A fitted model's guesses for possibly hypothetical materials.

Compound  Symmetry  System  Functional  Result
Hf2Ta3Se10  P42/mnm  neutral Se vacancy, Se-rich  ML-DFT-r2SCAN  ΔE_f 3.03 eV
Al₂SnS(112) surface  I4̄2d, #122  from the bulk band edges  ML-DFT-HSE06  valence band maximum below the vacuum level 5.23 eV